Estimated by a model fitted to DFT

With ML-predicted r2SCAN+rVV10, we obtain for ruthenium aluminide (100) [Pm-3m] deposited on tin dioxide (101) [P4<sub>2</sub>/mnm] (remark: this method failed a lab check: work of separation) a W<sub>sep</sub> of 3.22 J/m^2.
Calculations on RbTbS<sub>2</sub> (10-14) [R-3m] deposited on SrMg<sub>2</sub>As<sub>2</sub> (10-11) [P-3m1] with ML-predicted r2SCAN+rVV10 yield a W<sub>sep</sub> of 0.69 J/m^2.
With ML-predicted r2SCAN+rVV10, we obtain for MgBe<sub>2</sub>N<sub>2</sub> (10-11) [P-3m1] deposited on Te<sub>3</sub>SeO<sub>8</sub> (001) [P-1] a W<sub>sep</sub> of 0.74 J/m^2.
With ML-predicted r2SCAN+rVV10, we obtain for a beryllium (0001)/fluorite-structured calcium fluoride (110) stack (remark: this method failed a lab check: a work of adhesion's change between two substrates) a W<sub>sep</sub> of 0.35 J/m^2.
Calculations on VTc (100) [Pm-3m] deposited on KPrS<sub>2</sub> (10-14) [R-3m] with ML-predicted r2SCAN+rVV10 (remark: this method failed a lab check: work of separation) yield a W<sub>sep</sub> of 1.6 J/m^2.
With ML-predicted r2SCAN+rVV10, we obtain for P4/nmm HfSiS(001) on Pnma ScAlO3(001) (remark: this method failed a lab check: work of separation) a W<sub>sep</sub> of 0.64 J/m^2.
Calculations on molybdenum diphosphide (111) [Cmc2<sub>1</sub>] deposited on aluminum (111) [Fm-3m] with ML-predicted r2SCAN+rVV10 yield a W<sub>sep</sub> of 2.08 J/m^2.
With ML-predicted r2SCAN+rVV10, we obtain for a lead (001)/anti-CdI2-structured tantalum hemicarbide (01−11) stack (remark: this method has passed no lab check, and failed one on pairs that react) a W<sub>sep</sub> of 1.69 J/m^2.
With ML-predicted r2SCAN+rVV10, we obtain for a zirconium (0001)/carbon (001) (diamond type) stack (remark: this method failed its lab check) a W<sub>sep</sub> of 4.46 J/m^2.
Calculations on Sr<sub>3</sub>SnO (100) [Pm-3m] deposited on diiron boride (101) [I4/mcm] with ML-predicted r2SCAN+rVV10 yield a W<sub>sep</sub> of 1.85 J/m^2.
Calculations on Fm-3m TiN(100) on C2/m In2Ge2O7(110) with ML-predicted r2SCAN+rVV10 (remark: this method failed a lab check: work of separation) yield a W<sub>sep</sub> of 1.82 J/m^2.
Calculations on molybdenum (111) [Im-3m] deposited on beryllium fluoride (10-10) [P3<sub>1</sub>21] with ML-predicted r2SCAN+rVV10 (remark: this method failed a lab check: work of separation) yield a W<sub>sep</sub> of 0.8 J/m^2.